Estimated by a model fitted to DFT

ML-DFT-HSE06 run on corundum (alumina), Mg incorporated on the Al sublattice paired with Sc incorporated on the Al sublattice finished: binding energy (positive if they attract) (Mg_Al(-1) + Sc_Al(0) → Mg_Al–Sc_Al(-1)) = 0.04 eV